Rough figures, taken from calculations and perturbed at random

An Al dopant on a Si site complexed with an interstitial H atom in alpha-quartz SiO2 (P3221, No. 154) was studied in approximate HSE06 (remark: Al_Si–H_i(-2) is lower with its parts further apart), where its binding energy (Al_Si⁻ + H_i⁻ -> (Al_Si-H_i)²⁻, positive = bound) equals -1.09 eV.
C on O's site next to Ti on Hf's site in monoclinic HfO2 (P21/c) was studied in approximate HSE06 (remark: C_O–Ti_Hf(+6) may not be converged; the host may rearrange around C_O(+6); C_O(+6) may not be converged), where its binding energy (Fermi level at the host's own trapped hole's level, positive = bound) equals 0.48 eV.
A Ga dopant on an Al site complexed with a Hf dopant on an Al site in α-Al2O3 was studied in approximate HSE06, where its binding energy (Ga_Al⁰ + Hf_Al⁺ -> (Ga_Al-Hf_Al)⁺, positive = bound) equals 0.11 eV.
C on O's site next to Ti on Zr's site in monoclinic ZrO2 (P21/c) was studied in approximate HSE06, where its binding energy (neutral defects, positive = bound) equals 1.31 eV.
Within approximate HSE06, a Mg dopant on an Al site complexed with an Al vacancy in wurtzite AlN (P63mc, No. 186) (remark: Mg_Al–v_Al can rearrange into a lower defect; v_Al can rearrange into a lower defect) is found to have a binding energy (neutral defects, positive = bound) of 1.24 eV.
Within approximate HSE06, a Sc dopant on a Si site complexed with an interstitial H atom in 4H-SiC (P63mc, No. 186) is found to have a binding energy (neutral defects, positive = bound) of 4.03 eV.
A Cl dopant on an O site complexed with an interstitial H atom in β-Ga2O3 (C2/m, No. 12) was studied in approximate HSE06, where its binding energy (Cl_O⁺ + H_i⁺ -> (Cl_O-H_i)²⁺, positive = bound) equals -0.41 eV.
A F dopant on an O site complexed with an O vacancy in anatase TiO2 was studied in approximate HSE06, where its binding energy (E_F = E_v + E_g/2, positive = bound) equals 0.4 eV.
A B dopant on a Ga site complexed with a Sc dopant on a Ga site in wurtzite GaN (P63mc, No. 186) was studied in approximate HSE06, where its binding energy (n-type limit, E_F = E_c, positive = bound) equals 0.32 eV.
An Al substitutional complexed with the Si self-interstitial in diamond cubic Si was studied in approximate HSE06 (remark: Al_Si–Si_i(+1) has rearranged away from the named sites), where its binding energy (neutral defects, positive = bound) equals 1.62 eV.
Within approximate HSE06, a N dopant on an O site complexed with the Zn self-interstitial in wurtzite ZnO (P63mc, No. 186) is found to have a binding energy (neutral defects, positive = bound) of 2.56 eV.
Sr on Hf's site next to W on Hf's site in HfZrO4 (Pc) (an ordered alloy) was studied in approximate HSE06 (remark: some electrons of Sr_Hf–W_Hf(-6) may be the host's own; Sr_Hf–W_Hf(-6) may not be converged; some electrons of W_Hf(-6) may be the host's own; W_Hf(-6) may not be converged; the host may rearrange around W_Hf(-6)), where its binding energy (n-type limit, E_F = E_c, positive = bound) equals -0.72 eV.
An Al dopant on a Zn site complexed with a Hf dopant on an In site in ZnGaInO4 (P2/m, No. 10) (alloy in an ordered configuration) was studied in approximate HSE06, where its binding energy (neutral defects, positive = bound) equals -0.94 eV.
A B dopant on a Si site complexed with a B dopant on a Si site in sinoite (Si2N2O) was studied in approximate HSE06 (remark: the host may rearrange around B_Si–B_Si(+1)), where its binding energy (p-type limit, E_F = E_v, positive = bound) equals 1.59 eV.
Within approximate HSE06, a Be dopant on a Ga site complexed with a Sb vacancy in zinc blende GaSb (F-43m, No. 216) (remark: v_Sb can rearrange into a lower defect) is found to have a binding energy (Be_Ga⁻ + V_Sb⁺ + 2 h⁺ -> (Be_Ga-V_Sb)²⁺, positive = bound) of 0.74 eV.
A La dopant on a Sr site complexed with a Ti vacancy in tetragonal TiSrO3 was studied in approximate HSE06 (remark: sensitive to the host's soft mode; the perfect host can distort, which the reference lacks; La_Sr–v_Ti can rearrange into a lower defect; v_Ti can rearrange into a lower defect), where its binding energy (La_Sr⁺ + V_Ti⁴⁻ -> (La_Sr-V_Ti)³⁻, positive = bound) equals 0.06 eV.